Estimates from a network trained on simulations for real and hypothetical materials (not calculations):

glassy Si-Ta-O (cation ratio Si:Ta = 60:40) by ML-HSE06 (remark: a learned potential made the glass) => estimated gap with tail states 5.19 eV
Sn2H3CPO3Cl2(11-1) surface (space group #2), from the bulk band edges by ML-HSE06 => ionization energy 6.73 eV
magnesium orthovanadate (space group #166), Al incorporated on the Mg sublattice by ML-HSE06 (remark: further charges may be stable) => transition level above valence band (+1/0) 3.99 eV
a-As0.4Te0.41S0.19 by ML-r2SCAN with HSE06's shift (remark: a learned potential made the glass; this method failed a lab check) => estimated Tauc gap 0.86 eV
1L-ZrS2/RhTe2 interface by ML-r2SCAN+rVV10 => unrelaxed work of separation 0.28 J/m²
Cd4ZnS5(10-11) surface (space group #160), from the bulk band edges by ML-r2SCAN+rVV10 => ionization energy 6.27 eV
In5LaAu5 (space group C2/m) by ML-r2SCAN => formation energy -0.42 eV/atom
Ag(111)/MgSiN2(010) interface by ML-r2SCAN+rVV10 with HSE06 band edges => electron barrier 2.99 eV
a-Ga0.17Te0.05Se0.78 by ML-HSE06 (remark: a learned potential made the glass) => estimated gap without tail states 1.72 eV
AgVO5As (space group #15) by ML-r2SCAN+U => estimated band gap 0.67 eV
GaAgTeSe (space group #9) by ML-r2SCAN => mean lattice thermal conductivity with one isotope of each element at 300 K by the Boltzmann equation in r2SCAN 1.02 W/(m K)
Re3Hf on amorphous SiO2 by ML-r2SCAN (remark: a learned potential made the glass) => unrelaxed work of separation 2.36 J/m²
Cu3In2Mg3 (space group #186) by ML-r2SCAN => plasma frequency 5.26 eV
P-3m1 PtSe2(0001) on a P42/mnm MgSb2O6(100) substrate by ML-r2SCAN+rVV10 (remark: this method failed a lab check) => work of separation 0.30 J/m²
junction between PbZrO3 and BaSn0.5Zr0.5O3, strained to SrHf0.75Ti0.25O3 (001) by an ML model of a dielectric-dependent hybrid + spin-orbit coupling (remark: this method failed a lab check) => hole barrier from the first layer into the second 1.37 eV
a-As0.27Se0.73 by ML-r2SCAN+rVV10 (remark: a learned potential made the glass) => Young's modulus 13.5 GPa
SnPtV (space group #216) by ML-r2SCAN => plasma frequency 2.23 eV
Sn4O2IBrF2 (space group #53) by ML-r2SCAN => mean electron effective mass 0.57 m_e
junction between Al0.25Ga0.75As0.6875P0.3125 and GaSb0.1875As0.8125, strained to GaAs (110) by ML-HSE06 + spin-orbit coupling (remark: this method failed a lab check) => hole barrier from the first layer into the second -0.56 eV
PdNb (space group Pm-3m) by ML-r2SCAN => phonon-limited resistivity at 300 K 18.5 μΩ cm
MgSr2SiC2 (space group #2) by ML-r2SCAN (remark: without LO-TO splitting) => highest zone-center phonon frequency 1267 cm-1
Rb2Y2USiTe7Se (space group P1) by ML-r2SCAN+rVV10 => hole mass 4.1 m_e
junction between Zn0.6875Mg0.3125S0.1875Se0.8125 and Ge0.75Si0.25, strained to Si0.875Ge0.125 (001) by ML-HSE06 + spin-orbit coupling (remark: this method failed a lab check) => hole barrier from the first layer into the second -1.63 eV
WSeO (space group #164), Re incorporated on the W sublattice by ML-r2SCAN+rVV10 with HSE06 band edges (remark: further charges may be stable) => transition level above valence band (+1/0) 1.09 eV